Formula & Theory & Remark & Result \\
\hline
amorphous As53Ge24Zn23 oxide & ML-r2SCAN with HSE06's shift & a learned potential made the glass; this method failed a lab check & estimated Tauc gap energy E_T 4.02 eV \\
GaAs/In₀.₅Al₀.₃₁₂₅Ga₀.₁₈₇₅As₀.₁₂₅P₀.₈₇₅ interface grown on Ge(001) & ML-HSE06 + spin-orbit coupling & this method failed a lab check & VBO (GaAs relative to In₀.₅Al₀.₃₁₂₅Ga₀.₁₈₇₅As₀.₁₂₅P₀.₈₇₅) 0.55 eV \\